Crystal; Space group; Method; Remark; Result
Ca2RaWO6; C2/m, #12; ML-GW (G0W0 from r2SCAN); -; predicted VBM–CBM gap 4.92 eV
a-Ge5Sb36Se48S11; -; ML-r2SCAN+D3; a learned potential made the glass; ΔE_form -0.19 eV/atom